ML estimates for materials that may not exist (not first-principles results):

ML-r2SCAN with hybrid band edges run on Al0.8Zr0.2O1.37N0.15/GaN (remark: a learned potential made the glass; this method failed a lab check) finished: conduction-band offset ΔEc (Al0.8Zr0.2O1.37N0.15 minus GaN) = 2.15 eV
ML-r2SCAN with hybrid band edges run on Ti0.6Ho0.4O1.8/GaN (remark: a learned potential made the glass; this method failed a lab check; 4f levels left out) finished: conduction-band offset ΔEc (Ti0.6Ho0.4O1.8 minus GaN) = 0.93 eV
ML-r2SCAN with hybrid band edges run on Zr0.6Al0.4O1.8/1L-MoTe2 (remark: a learned potential made the glass; this method failed a lab check) finished: conduction-band offset ΔEc (Zr0.6Al0.4O1.8 minus MoTe2) = 1.47 eV
ML-r2SCAN with hybrid band edges run on SiN0.36O1.45/4H-SiC (remark: a learned potential made the glass; this method failed a lab check) finished: conduction-band offset ΔEc (Si1O1.45N0.36 minus 4H-SiC) = 2.70 eV
ML-r2SCAN with hybrid band edges run on BAcO3/4H-SiC (remark: a learned potential made the glass; this method failed a lab check) finished: conduction-band offset ΔEc (BAcO3 minus 4H-SiC) = 1.11 eV
ML-r2SCAN with hybrid band edges run on InYO3/GaN (remark: a learned potential made the glass; this method failed a lab check) finished: conduction-band offset ΔEc (InYO3 minus GaN) = -0.57 eV
ML-r2SCAN with hybrid band edges run on Sc0.8La0.2O1.5/Si (remark: a learned potential made the glass; this method failed a lab check) finished: conduction-band offset ΔEc (Sc0.8La0.2O1.5 minus Si) = 1.70 eV
ML-r2SCAN with hybrid band edges run on Sc0.6Nb0.4O1.9/3C-SiC (remark: a learned potential made the glass; this method failed a lab check) finished: conduction-band offset ΔEc (Sc0.6Nb0.4O1.9 minus 3C-SiC) = 1.41 eV